Formula, Functional, Remark, Result
trigonal GeO₂(101̄1) deposited on tetragonal Zr₃GeO₈(001), ML-r2SCAN+rVV10 with HSE06 band edges, -, VBO (GeO₂ − Zr₃GeO₈) -0.51 eV
R-3m RbPrSe2(0001) on Pmn21 Cu3PSe4(010), ML-r2SCAN+rVV10 with HSE06 band edges, 4f levels left out, VBO (RbPrSe₂ − Cu₃PSe₄) 0.85 eV
Pnma SrZnO2(100) on Fm-3m BaO(100), ML-r2SCAN+rVV10 with HSE06 band edges, -, VBO (SrZnO₂ − BaO) -0.33 eV
rhombohedral InF₃(0001) deposited on rhombohedral Ba₂PCl(011̄2), ML-r2SCAN+rVV10 with HSE06 band edges, -, VBO (InF₃ − Ba₂PCl) -5.88 eV